Machine-learning estimates, not calculations

monoclinic HfO2 (P21/c, No. 14), nearest-neighbor As_{O}–Cu_{Hf} pair
functional: estimated HSE06
remark: shallow levels aren't counted
transition level above valence band (+4/+2): 1.75 eV

4H-SiC (P63mc), Ga on C's site next to S on Si's site
functional: ML-estimated HSE06
remark: shallow levels aren't counted
transition level above valence band (0/-1): 2.78 eV

monoclinic ZrO2 (P21/c, No. 14), nearest-neighbor Cl_{O}–Li_{i} pair
functional: surrogate HSE06
remark: shallow levels aren't counted
transition level above valence band (0/-1): 5.12 eV